These calculated values have been blurred a little, so none is exact.

With exchange and correlation described by approximate r2SCAN meta-GGA, the vacancy–solute binding energy (positive values indicate attraction) for Mn migration by the vacancy mechanism in Au (Fm-3m, fcc, on Au's site, paired with a vacancy of Au) is 0.04 eV.
[approximate r2SCAN meta-GGA] The vacancy–solute binding energy (positive values indicate attraction) for vacancy-mediated tin diffusion on the iridium sublattice in iridium is about 0.5 eV.
Question: For vanadium migration by the vacancy mechanism in Nb (Im-3m, bcc, on Nb's site, paired with a vacancy of Nb), what is the vacancy–solute binding energy (positive values indicate attraction) in approximate r2SCAN meta-GGA? Answer: 0.12 eV.
Result for Sn migration by the vacancy mechanism in W (Im-3m, bcc, on W's site, paired with a vacancy of W), approximate r2SCAN meta-GGA level, vacancy–solute binding energy (positive values indicate attraction): about 0.88 eV.
The value we adopt for the approximate r2SCAN meta-GGA vacancy–solute binding energy (positive values indicate attraction) of vacancy-mediated indium diffusion on the nickel sublattice in nickel is about 0.4 eV.
The short answer is that the approximate r2SCAN meta-GGA vacancy–solute binding energy (positive values indicate attraction) for vacancy-mediated gold diffusion on the tungsten sublattice in wolfram is 0.9 eV.
Result for vacancy-mediated gallium diffusion on the ruthenium sublattice in elemental ruthenium, approximate r2SCAN meta-GGA level, vacancy–solute binding energy (positive values indicate attraction): about 0.37 eV.
Checked the approximate r2SCAN meta-GGA vacancy–solute binding energy (positive values indicate attraction) for vacancy-mediated manganese diffusion on the gold sublattice in gold and got about 0.13 eV.
At the approximate r2SCAN meta-GGA level, the vacancy–solute binding energy (positive values indicate attraction) for vacancy-mediated chromium diffusion on the niobium sublattice in columbium is about 0.2 eV.
For the vacancy–solute binding energy (positive values indicate attraction) for vacancy-mediated magnesium diffusion on the copper sublattice in copper, the approximate r2SCAN meta-GGA value is about 0.17 eV.
If you need the vacancy–solute binding energy (positive values indicate attraction) for Mo migration by the vacancy mechanism in Cu (Fm-3m, fcc, on Cu's site, paired with a vacancy of Cu), approximate r2SCAN meta-GGA gives 0.05 eV.
With approximate r2SCAN meta-GGA, the vacancy–solute binding energy (positive values indicate attraction) for vacancy-mediated zirconium diffusion on the gold sublattice in gold is about 0.1 eV.
Approximate r2SCAN meta-GGA predicts the vacancy–solute binding energy (positive values indicate attraction) for vacancy-mediated cobalt diffusion on the silver sublattice in metallic silver to be -0.1 eV.
The vacancy–solute binding energy (positive values indicate attraction) obtained with approximate r2SCAN meta-GGA for vacancy-mediated nickel diffusion on the gold sublattice in gold (remark: 2 of the search's elastic bands or relaxations gave no result, which could hide a lower path) is 0.01 eV.
